Surrogate-model predictions (not first-principles results).

ML-r²SCAN+rVV10 run on PdPt17S36 in P2/m finished: bulk modulus = 54 GPa
ML-DFT-r2SCAN run on RuCo6Ga3 in P2_1/m finished: bulk modulus = 192 GPa